Properties predicted by machine learning for real and hypothetical materials.

[ML-DFT-r2SCAN] non-crystalline Al₂₆Zr₁₁.₇O₆₂.₃ (remark: a learned potential made the glass): static relative permittivity = 13.1
[ML-DFT-r2SCAN] non-crystalline Ga₂₃.₂Ti₁₉O₂₇.₇N₃₀.₁ (remark: a learned potential made the glass): static relative permittivity = 21.8
[ML-DFT-r2SCAN] amorphous Zn65Zr35 oxide (remark: a learned potential made the glass): static relative permittivity = 17.8
[ML-DFT-r2SCAN] non-crystalline Zr₂₀.₃Ti₁₁.₃Hf₁.₇O₆₆.₇ (remark: a learned potential made the glass): static relative permittivity = 25.3
[ML-DFT-r2SCAN] non-crystalline La₃₀Y₁₂.₅B₂.₂O₃₁.₅N₂₃.₈ (remark: a learned potential made the glass): static relative permittivity = 26.4
[ML-DFT-r2SCAN] amorphous Ga36N31Y23Ge10 oxide (remark: a learned potential made the glass): static relative permittivity = 11.6
[ML-DFT-r2SCAN] non-crystalline Nb₂₂.₃Ba₈.₂B₂.₃O₆₇.₃ (remark: a learned potential made the glass): static relative permittivity = 18.1
[ML-DFT-r2SCAN] non-crystalline germanium-selenium-sulfur (19 at.% Ge, 28 at.% Se and 53 at.% S) (remark: a learned potential made the glass): static relative permittivity = 5.92